Calculated results with some random noise added

formula  symmetry  system  functional  remark  result
gallia (Ga2O3)  C2/m, No. 12  diffusion of Ga-site B via Ga vacancies, β-phase, charge state -3  approximate r2SCAN meta-GGA  -  migration barrier (along [0 1 0]) 2.39 eV
alpha-quartz silicon dioxide  P3221, No. 154  Si-site Hf adjacent to Si-site Zr  approximate HSE06 hybrid DFT  -  transition level above valence band (+1/0) 0.63 eV
β-Si3N4  P63/m  C on N's site next to C on Si's site  approximate HSE06 hybrid DFT  -  binding energy (positive if they attract) (C_N(+1) + C_Si(+1) → C_N–C_Si(+2)) 1.01 eV
diamond cubic elemental silicon  Fd-3m, No. 227  C at a substitutional site adjacent to H at an interstitial site  approximate HSE06 hybrid DFT  -  binding energy (positive if they attract) (C_Si(0) + H_i(0) → C_Si–H_i(0)) 1.41 eV
zincblende indium(III) phosphide  -  P-on-In antisite adjacent to In-site Sn  approximate HSE06 hybrid DFT  -  binding energy (positive if they attract) (Fermi level at the conduction band's bottom) 0.63 eV
bixbyite indium sesquioxide  Ia-3, No. 206  O-site F adjacent to In-site Si  approximate HSE06 hybrid DFT  -  binding energy (positive if they attract) (Fermi level at the host's own trapped hole's level) 0.39 eV
baddeleyite (zirconium oxide)  -  O-site C adjacent to O-site F  approximate HSE06 hybrid DFT  -  binding energy (positive if they attract) (between neutral defects) 2.56 eV
rutile TiO2  P42/mnm  Ga on Ti's site next to Nb on Ti's site  approximate HSE06 hybrid DFT  sensitive to the host's soft mode  binding energy (positive if they attract) (between neutral defects) 3.18 eV
molybdenite (molybdenum(IV) sulfide)  P63/mmc, No. 194  S-site F adjacent to Mo-site Ta  approximate HSE06 hybrid DFT  -  binding energy (positive if they attract) (F_S(+1) + Ta_Mo(-1) → F_S–Ta_Mo(0)) 0.94 eV
diamond-cubic germanium  -  Al at a substitutional site adjacent to As at a substitutional site  approximate HSE06 hybrid DFT  -  binding energy (positive if they attract) (Al_Ge(-1) + As_Ge(+1) → Al_Ge–As_Ge(0)) 0.4 eV
molybdenum (Mo)  Im-3m, No. 229  diffusion of Mo-site vanadium via Mo vacancies, bcc  approximate r2SCAN meta-GGA  -  migration barrier (in all three dimensions) 1.46 eV
4H-carborundum  P63mc, No. 186  Si-site Ti adjacent to a Si vacancy defect  approximate HSE06 hybrid DFT  Ti_Si–v_Si(-4) may not be converged; Ti_Si–v_Si can rearrange into a lower defect; v_Si(-4) may not be converged; v_Si can rearrange into a lower defect  binding energy (positive if they attract) (Fermi level at the conduction band's bottom) 0.39 eV
titanium mononitride (TiN)  Fm-3m, No. 225  diffusion of Ti-site Cu via Ti vacancies, rock-salt  approximate r2SCAN meta-GGA  -  migration barrier (in all three dimensions) 2.98 eV
tetragonal germanium oxide  -  O-site N adjacent to an O vacancy defect  approximate HSE06 hybrid DFT  -  binding energy (positive if they attract) (N_O(-1) + v_O(0) → N_O–v_O(-1)) 0.27 eV
zincblende zinc(II) sulfide  -  sulfur–zinc divacancy  approximate HSE06 hybrid DFT  -  binding energy (positive if they attract) (v_S(+2) + v_Zn(-2) → v_S–v_Zn(0)) 2.56 eV
alpha-aluminium oxide  R-3c, No. 167  Al-site Ge adjacent to Al-site Y  approximate HSE06 hybrid DFT  -  transition level above valence band (+1/-1) 5.7 eV
zinc(II) oxide (ZnO)  P63mc, No. 186  interstitial Cu diffusion, wurtzite, charge state +1  approximate r2SCAN meta-GGA  -  migration barrier (within the (0 0 1) plane) 1.03 eV
CuAu-type In0.5Ga0.5As  -  arsenic–indium divacancy, alloy with ordered site occupancy  approximate HSE06 hybrid DFT  v_In can rearrange into a lower defect  binding energy (positive if they attract) (between neutral defects) 2.49 eV
monoclinic hafnium dioxide  P21/c, No. 14  Hf-site Ca adjacent to an O vacancy defect  approximate HSE06 hybrid DFT  the host may rearrange around Ca_Hf(0)  binding energy (positive if they attract) (between neutral defects) 6.9 eV
cubic scandium(III) oxide  -  Sc-site Mg adjacent to Sc-site Si  approximate HSE06 hybrid DFT  -  transition level below conduction band (0/-2) 0.05 eV
wurtzite aluminium nitride  P63mc, No. 186  Al-site B adjacent to a native N interstitial  approximate HSE06 hybrid DFT  -  binding energy (positive if they attract) (B_Al(0) + N_i(+1) → B_Al–N_i(+1)) 1.21 eV
hexagonal gallium(III) nitride  -  Ga-site Mn adjacent to Ga-site Sc  approximate HSE06 hybrid DFT  -  binding energy (positive if they attract) (Fermi level at the conduction band's bottom) 0.18 eV
boron nitride (BN)  P63/mmc, No. 194  interstitial W diffusion, hexagonal, charge state +2, unpaired electrons: 2  approximate HSE06 hybrid DFT  -  migration barrier (within the (0 0 1) plane) 1.94 eV
HfZrO4  Pc  Ga on Hf's site next to N on O's site, an ordered alloy  approximate HSE06 hybrid DFT  -  binding energy (positive if they attract) (between neutral defects) 1.71 eV
disilicon dinitride oxide (Si2N2O)  Cmc21, No. 36  N-site C adjacent to a N-on-O antisite  approximate HSE06 hybrid DFT  -  transition level above valence band (0/-1) 2.45 eV
rutile stannic oxide  -  Sn-site Ga adjacent to Sn-site Zn  approximate HSE06 hybrid DFT  the host may rearrange around Ga_Sn–Zn_Sn(-1)  binding energy (positive if they attract) (Ga_Sn(-1) + Zn_Sn(0) → Ga_Sn–Zn_Sn(-1)) 0.37 eV
zincblende zinc telluride  -  Te-site Cl adjacent to Te-site N  approximate HSE06 hybrid DFT  -  binding energy (positive if they attract) (Cl_Te(+1) + N_Te(-1) → Cl_Te–N_Te(0)) 0.72 eV
cubic diamond (carbon)  -  N at a substitutional site adjacent to Sn at a substitutional site  approximate HSE06 hybrid DFT  -  binding energy (positive if they attract) (between neutral defects) 1.03 eV
rhombohedral lanthanum aluminum oxide  R-3c, No. 167  oxygen divacancy  approximate HSE06 hybrid DFT  -  binding energy (positive if they attract) (v_O(0) + v_O(+1) → v_O–v_O(+1)) 0.14 eV
magnesia (MgO)  Fm-3m, No. 225  interstitial Ca diffusion, rock-salt, charge state +2  approximate r2SCAN meta-GGA  r2SCAN's barrier changed by -0.37 eV from the smaller supercell to the larger, so it may not be converged in the cell's size; In r2SCAN a form with the displaced host atom further from the guest, or the host further rearranged, lies up to 0.2 eV below the lowest compact form  migration barrier (in all three dimensions) 1.74 eV
SrTiO3  I4/mcm  Ar migration by the interstitial mechanism, tetragonal, charge 0  approximate r2SCAN meta-GGA  -  migration barrier (within the (1 -1 0) plane) 0.37 eV
indium gallium zinc oxide (InGaZnO4)  P2/m, No. 10  Zn-site Mg adjacent to an O vacancy defect, alloy with ordered site occupancy  approximate HSE06 hybrid DFT  -  binding energy (positive if they attract) (Mg_Zn(0) + v_O(0) → Mg_Zn–v_O(0)) -0.82 eV